- Ca₂Sn₃O₈ [C2/m]: ML-DFT-r2SCAN mean electron effective mass 0.4 m_e
- BaTa₆O₁₆ [Cm]: ML-DFT-r2SCAN mean electron effective mass 1.7 m_e
- Na₃LiNp₂O₆ [P1̄]: ML-DFT-r2SCAN mean electron effective mass 13 m_e
- RbUSbO₆ [Imma]: ML-DFT-r2SCAN mean electron effective mass 20 m_e
- Ba₃SrCo₄O₁₂ [Pmm2]: ML-r2SCAN+U mean electron effective mass 17 m_e
- Ba2SiO4 [Fd-3m]: ML-r2SCAN+rVV10 mean electron effective mass 0.5 m_e
- Y₄Zr₅Mn₂Te₄O₂₆ [Cmcm]: ML-r2SCAN+U mean electron effective mass 1.7 m_e
- Ba₂CrO₄ [I4/mmm]: ML-r2SCAN+U mean electron effective mass 5 m_e
- Ag2AlIO6 [P1]: ML-r2SCAN+rVV10 mean electron effective mass 0.4 m_e
- PH30C23N4O8 [P1]: ML-r2SCAN+rVV10 mean electron effective mass 14 m_e
- Li₃TlGe₂Pb₂S₈ [I4̄2m]: ML-r2SCAN+rVV10 mean electron effective mass 0.6 m_e
- MoPbO₄ [C2/m]: ML-r2SCAN+U mean electron effective mass 2.1 m_e
- Fr₂Fe₂O(PO₄)₂ [P1̄]: ML-DFT-r2SCAN mean electron effective mass 28 m_e
- SrH₂Cl₄ [Fddd]: ML-r2SCAN+rVV10 mean electron effective mass 0.5 m_e
- CsRbSn₂Cl₆ [C2/c]: ML-r2SCAN+rVV10 mean electron effective mass 1.1 m_e
- Mg₁₄MnTiO₁₆ [P4̄]: ML-r2SCAN+U mean electron effective mass 0.4 m_e
- CdCl2 [Pnma]: ML-r2SCAN+rVV10 mean electron effective mass 0.4 m_e
- Rb2NaPdF6 [Fm-3m]: ML-r2SCAN+U mean electron effective mass 4 m_e
- TlVH2F8 [R32]: ML-r2SCAN+rVV10 mean electron effective mass 20 m_e
- SrTiSnS₄ [Pnma], carriers: electrons: ML-HSE06 with spin-orbit coupling where it matters, over all directions mean electron effective mass 1.4 m_e
- Mg₂Si₅O₁₂ [I222]: ML-DFT-r2SCAN mean electron effective mass 0.5 m_e
- NaMnInBr₄ [P2₁/m]: ML-r2SCAN+U+rVV10 mean electron effective mass 1.1 m_e
- CaCoSnO₄ [Imma]: ML-r2SCAN+U mean electron effective mass 0.4 m_e
- LiGa₂TaN₄ [Pc]: ML-DFT-r2SCAN mean electron effective mass 0.8 m_e
- NaU(SO₄)₂·H₂O [P3₂21]: ML-r2SCAN+U mean electron effective mass 9 m_e
- Tl₄Au₆Se₅ [P6̄2c]: ML-DFT-r2SCAN mean electron effective mass 0.4 m_e
- CsKNaPO₄ [P2₁3]: ML-DFT-r2SCAN mean electron effective mass 0.5 m_e
- HgGe₃Si₄As₂ [C2]: ML-r2SCAN+rVV10 mean electron effective mass 0.23 m_e
- CdAgSeBr [R3̄m]: ML-r2SCAN+rVV10 mean electron effective mass 0.19 m_e
- Y2GeS5 [P21/c]: ML-DFT-r2SCAN mean electron effective mass 1.4 m_e
- Si₈H₈N₂OS [P1̄]: ML-r2SCAN+rVV10 mean electron effective mass 1.7 m_e
- Cs₂SnTeS₃ [P1̄]: ML-r2SCAN+rVV10 mean electron effective mass 1.2 m_e